According to ML-r2SCAN, a single P ↔ Mn site swap in Sm2Mn12P7 [P-6, #174] (charge: 0) has a swap energy ΔE_swap for two nearby atoms of 2.7 eV.
At the ML-r2SCAN level, a single Ru ↔ V site swap in VRuRhGa [P4mm, #99] (charge: 0) shows a swap energy ΔE_swap for two nearby atoms of 0.5 eV.
At the ML-r2SCAN level, a single Fe ↔ Mo site swap in Mo2FeSi2 [P4/mbm, #127] (charge: 0) shows a swap energy ΔE_swap for two nearby atoms of 1.1 eV.
According to ML-r2SCAN, a single Ti ↔ Cd site swap in Ti9Cd3Ga2O25 [P31m, #157] (charge: 0) has a swap energy ΔE_swap for two nearby atoms of 0.7 eV.
According to ML-r2SCAN+rVV10, a single Hg ↔ Cd site swap in ordered Hg0.5Cd0.5Se [I-42d, #122] (charge: 0) has a swap energy ΔE_swap for two nearby atoms of 0.1 eV.
At the ML-r2SCAN level, a single Gd ↔ Ge site swap in cubic gadolinium digermanate (charge: 0) shows a swap energy ΔE_swap for two nearby atoms of 4.2 eV.
According to ML-r2SCAN, a single Ru ↔ Sn site swap in RuSn [Pnma, #62] (charge: 0) has a swap energy ΔE_swap for two nearby atoms of 2.1 eV.
According to ML-r2SCAN, a single Li ↔ Ta site swap in Li4TaO4 [I4/m, #87] (charge: 0) has a swap energy ΔE_swap for two nearby atoms of 2.5 eV.
According to ML-r2SCAN, a single Ge ↔ Ba site swap in BaTa5Ge3 [Cmcm, #63] (charge: 0) has a swap energy ΔE_swap for two nearby atoms of 4.5 eV.
According to ML-r2SCAN+rVV10, a single Ac ↔ Te site swap in Ac2Te3 [R-3m, #166] (charge: 0) has a swap energy ΔE_swap for two nearby atoms of 6.4 eV.
At the ML-r2SCAN level, a single Cd ↔ Sr site swap in SrCd2O3 [Cmc2_1, #36] (charge: 0) shows a swap energy ΔE_swap for two nearby atoms of 0.3 eV.
According to ML-r2SCAN+rVV10, a single Sb ↔ Te site swap in Ga4GeSb2Te [I-42m, #121] (charge: 0) has a swap energy ΔE_swap for two nearby atoms of 0.1 eV.
According to ML-r2SCAN+U, a single Ge ↔ Si site swap in Ba2GeSi2O7 [P-42_1m, #113] (charge: 0) has a swap energy ΔE_swap for two nearby atoms of 1.1 eV.
According to ML-r2SCAN, Sr and F on each other's sites in Sr2Zn7F18 [P-1] (charge: 0) has a swap energy ΔE_swap for two nearby atoms of 5.1 eV.
According to ML-r2SCAN+rVV10, P and Sb on each other's sites in Y4In8Sb9P3 [C2/m] (charge: 0) has a swap energy ΔE_swap for two nearby atoms of 0.0 eV.
At the ML-r2SCAN+rVV10 level, a single Cu ↔ Pb site swap in Pb6Cu2S7 [R-3, #148] (charge: 0) shows a swap energy ΔE_swap for two nearby atoms of 1.0 eV.
At the ML-r2SCAN level, a single Co ↔ Zr site swap in Zr2Co4Si5 [Ibam, #72] (charge: 0) shows a swap energy ΔE_swap for two nearby atoms of 3.4 eV.
According to ML-r2SCAN+rVV10, Ag and Bi on each other's sites in AgBi6Se9 [C2/m] (charge: 0) has a swap energy ΔE_swap for two nearby atoms of 0.0 eV.
According to ML-r2SCAN, a single Ir ↔ Pt site swap in IrPt2S4 [Imma, #74] (charge: 0) has a swap energy ΔE_swap for two nearby atoms of 0.0 eV.
According to ML-r2SCAN, Mg and Ru on each other's sites in Mg2Ru5B4 [Pbam] (charge: 0) has a swap energy ΔE_swap for two nearby atoms of 2.4 eV.
At the ML-r2SCAN level, a single Co ↔ Sr site swap in AgCoSr [Pnma, #62] (charge: 0) shows a swap energy ΔE_swap for two nearby atoms of 2.7 eV.
According to ML-r2SCAN, Cr and Si on each other's sites in Ru2CrSi [R3] (charge: 0) has a swap energy ΔE_swap for two nearby atoms of 1.1 eV.
According to ML-r2SCAN, a single Ge ↔ Sc site swap in Sc2Ir5GeB2 [P4/mbm, #127] (charge: 0) has a swap energy ΔE_swap for two nearby atoms of 2.5 eV.
According to ML-r2SCAN, a single Zn ↔ S site swap in ZnWS4 [I222, #23] (charge: 0) has a swap energy ΔE_swap for two nearby atoms of 4.1 eV.